Approximate values from a learned model for materials that may not exist (not calculations).

Ge(VO$_4$)F (#62); ML-r2SCAN; centre of the most intense infrared absorption band: 709 cm^-1
CaDyFe$_3$WO$_9$ (#1); ML-r2SCAN+U and HSE06; centre of the most intense infrared absorption band: 426 cm^-1
Sr3CoRuS6 (C2/c); ML-r2SCAN+U and HSE06; centre of the most intense infrared absorption band: 275 cm^-1
Rb$_2$GeSe$_3$ (#2); ML-r2SCAN+rVV10 and r2SCAN; centre of the most intense infrared absorption band: 289 cm^-1